Within ML-r²SCAN, FePt4CuGa2 (P4/mmm) is found to have a plasma energy ħω_p of 5.35 eV.
Within ML-r²SCAN, AgCuS2 (Pmmm) is found to have a plasma energy ħω_p of 4.16 eV.
Within ML-r²SCAN, TiNiSi (P-62m) is found to have a plasma energy ħω_p of 1.52 eV.
Sr3Al8 (Immm) was studied in ML-r²SCAN, where its plasma energy ħω_p equals 3.52 eV.
La7Pd3 (P63mc) was studied in ML-r²SCAN, where its plasma energy ħω_p equals 1.67 eV.
Mg8NiPt2 (C2/m) was studied in ML-r²SCAN, where its plasma energy ħω_p equals 5.40 eV.
Pb3BiTe2 (P-3m1) was studied in ML-r²SCAN, where its plasma energy ħω_p equals 3.60 eV.
MnPdPtZn (I-4m2) was studied in ML-r²SCAN, where its plasma energy ħω_p equals 3.20 eV.
Within ML-r²SCAN, CaHo2CuSi2Ge3 (Cmcm) is found to have a plasma energy ħω_p of 3.60 eV.
Within ML-r²SCAN, Hf4VC5 (C2/m) is found to have a plasma energy ħω_p of 3.45 eV.
Zr6ZnB6OsRu4 (P2/m) was studied in ML-r²SCAN, where its plasma energy ħω_p equals 2.69 eV.
Rh2AuAl3 (P4/mmm) was studied in ML-r²SCAN, where its plasma energy ħω_p equals 5.59 eV.
Within ML-r²SCAN, Al2WCN2 (R3m) is found to have a plasma energy ħω_p of 2.01 eV.
Sc5GaAl5 (P-6m2) was studied in ML-r²SCAN, where its plasma energy ħω_p equals 2.48 eV.
Within ML-r²SCAN, Sr2NiSn2 (C2/m) is found to have a plasma energy ħω_p of 2.81 eV.
Ca3NbAl3Sn2 (P-62m) was studied in ML-r²SCAN, where its plasma energy ħω_p equals 2.21 eV.
Ca3RhMg3Si2 (P-62m) was studied in ML-r²SCAN, where its plasma energy ħω_p equals 3.23 eV.
Within ML-r²SCAN, Sr5Tb10Ga4Ge2 (Pm-3m) is found to have a plasma energy ħω_p of 1.61 eV.
Ho3Sc2Se2S4 (C2/m) was studied in ML-r²SCAN, where its plasma energy ħω_p equals 3.95 eV.
Within ML-r²SCAN, CsB2C12 (P6/m) is found to have a plasma energy ħω_p of 3.39 eV.
Pd4ZnB (Cmc21) was studied in ML-r²SCAN, where its plasma energy ħω_p equals 4.19 eV.
Ba12Sr4IrPt (P-1) was studied in ML-r²SCAN, where its plasma energy ħω_p equals 1.27 eV.
LaY9In7AgSn (P4/mmm) was studied in ML-r²SCAN, where its plasma energy ħω_p equals 2.93 eV.
Within ML-r²SCAN, BaCa2RhIn (P4/mmm) is found to have a plasma energy ħω_p of 2.94 eV.